Machine-learning estimates, not calculations

Crystal, Method, Remark, Interfacial work of separation [J/m2]
Pnma FeB(110) on I4/mmm Ba2PbO4(001), surrogate r2SCAN+rVV10, this method failed a lab check: work of separation, 1.3
Ru (101̄1) (P6₃/mmc)/BaF₂ (111) (Fm3̄m), surrogate r2SCAN+rVV10, this method failed a lab check: work of separation, 0.7
YCu₅ (101̄0) (P6/mmm)/HfS₂ (0001) (P3̄m1), surrogate r2SCAN+rVV10, this method failed a lab check: work of separation, 1.5
Cmcm SrSn(010) on P2/c MgWO4(010), surrogate r2SCAN+rVV10, this method failed a lab check: work of separation, 1
NbGa₃ (001) (I4/mmm)/NbPd₃ (001) (I4/mmm), surrogate r2SCAN+rVV10, -, 4.9
R-3c Ga2O3(10-11) on R-3m B6O(10-11), surrogate r2SCAN+rVV10, -, 3.8
Ir (111) (Fm3̄m)/FeNi (100) (P4/mmm), surrogate r2SCAN+rVV10, -, 5.1
P21/c MoO2(100) on R-3m PdCoO2(0001), surrogate r2SCAN+rVV10, -, 2.9
Th (111) (Fm3̄m)/FeAl₆ (001) (Cmcm), surrogate r2SCAN+rVV10, -, 2.8
Nb₄O₅ (201) (P4₂/nmc)/CuTe (001) (Pmmn), surrogate r2SCAN+rVV10, -, 0.9
K₂PtS₂ (011) (Immm)/K₃OI (100) (Pm3̄m), surrogate r2SCAN+rVV10, -, 0.4
ScSi (010) (Cmcm)/ScS (100) (Fm3̄m), surrogate r2SCAN+rVV10, -, 1
TiRu (100) (Pm3̄m)/SrCl₂ (111) (Fm3̄m), surrogate r2SCAN+rVV10, this method failed a lab check: work of separation, 0.8
Ca₄As₂O (001) (I4/mmm)/MgTa₂O₆ (100) (P4₂/mnm), surrogate r2SCAN+rVV10, -, 1.1
CuRhO₂ (101̄4) (R3̄m)/NaF (100) (Fm3̄m), surrogate r2SCAN+rVV10, -, 0.3
MgAl₂O₄ (001) (spinel type)/Li (110) interface, surrogate r2SCAN+rVV10, this method failed a lab check: a work of adhesion's change between two substrates, 0.9
Fm-3m NiSi2(110) on I-42m Cu2ZnGeS4(110), surrogate r2SCAN+rVV10, this method failed a lab check: work of separation, 0.9
ScNbO₄ (110) (P2/c)/Ar (100) (Fm3̄m), surrogate r2SCAN+rVV10, -, 0.2
P6/mmm ThNi2(0001) on P-6m2 InSe(0001), surrogate r2SCAN+rVV10, this method failed a lab check: work of separation, 2.1
Pt₂Ge (101̄1) (P6̄2m)/Cu (111) (Fm3̄m), surrogate r2SCAN+rVV10, -, 3.1
Imm2 Cu2GeTe3(010) on I4/mmm Rb2CaH4(001), surrogate r2SCAN+rVV10, this method failed a lab check: work of separation, 0.4
Pm-3m YPd3(111) on P-6m2 WC(10-11), surrogate r2SCAN+rVV10, -, 3.3
AlGa₃N₄ (010) (Cm) [wurtzite (11-20)]/CuCl (110) (F4̄3m), surrogate r2SCAN+rVV10, -, 1
AcH₂ (111) (Fm3̄m)/Sr₂PdO₃ (001) (Immm), surrogate r2SCAN+rVV10, this method failed a lab check: work of separation, 1
ScSb (100) (Fm3̄m)/CuAl (001) (C2/m), surrogate r2SCAN+rVV10, -, 2.1
YAg (100) (Pm3̄m)/Ba₃SiO₅ (001) (I4/mcm), surrogate r2SCAN+rVV10, this method failed a lab check: work of separation, 1.3
ZrSiSe (001) (P4/nmm)/CoB (001) (Pnma), surrogate r2SCAN+rVV10, -, 1.3
SrSi₆N₈ (100) (Imm2)/CaO (100) (Fm3̄m), surrogate r2SCAN+rVV10, -, 1.5
I4/mmm VNi3(001) on P6222 NbSi2(0001), surrogate r2SCAN+rVV10, -, 4.9
KTaO₃ (110) (Pm3̄m)/Sr₃SiO (100) (Pnma), surrogate r2SCAN+rVV10, -, 1.1
Ru₂Si (010) (Pnma)/Ti₅Si₃ (101̄1) (P6₃/mcm), surrogate r2SCAN+rVV10, -, 4.6
Fd-3m Mg2GeO4(110) on P63/mmc MoSe2(0001), surrogate r2SCAN+rVV10, -, 0.4